Machine-learning estimates, not calculations

With ML-predicted hybrid DFT (HSE06), we obtain for S on Si's site next to interstitial Na in diamond cubic Si (Fd-3m) (remark: shallow levels aren't counted) a (+2/+1) double donor level above the valence band of 0.09 eV.